A fitted model's guesses (not first-principles results):

With ML-r²SCAN+rVV10, we obtain for amorphous Nb41In28C15Ga16 oxide (remark: a learned potential made the glass) a Young's modulus of 79 GPa.
With ML-DFT (r2SCAN), we obtain for amorphous Co64Ta16Ni15B5 (remark: a learned potential made the glass; the modulus is about 15% above a fully relaxed glass's) a Young's modulus of 164 GPa.
Calculations on non-crystalline Si-Zn-P-Hf-O (cation ratio Si:Zn:P:Hf = 66:13:11:10) with ML-r²SCAN+rVV10 (remark: a learned potential made the glass) yield a Young's modulus of 64 GPa.
With ML-r²SCAN+rVV10, we obtain for non-crystalline Si₃₃.₇Al₂.₁O₅₁.₃N₁₂.₈ (remark: a learned potential made the glass) a Young's modulus of 101 GPa.
With ML-r²SCAN+rVV10, we obtain for non-crystalline Zr-La-O (cation ratio Zr:La = 59:41) (remark: a learned potential made the glass) a Young's modulus of 108 GPa.
With ML-r²SCAN+rVV10, we obtain for non-crystalline Te-Ba-O (cation ratio Te:Ba = 55:45) (remark: a learned potential made the glass) a Young's modulus of 32.0 GPa.
With ML-DFT (r2SCAN), we obtain for amorphous Fe57B35C8 (remark: a learned potential made the glass; the modulus is about 15% above a fully relaxed glass's) a Young's modulus of 228 GPa.
Calculations on non-crystalline germanium-antimony-selenium (34 at.% Ge, 16 at.% Sb and 50 at.% Se) with ML-r²SCAN+rVV10 (remark: a learned potential made the glass) yield a Young's modulus of 26.2 GPa.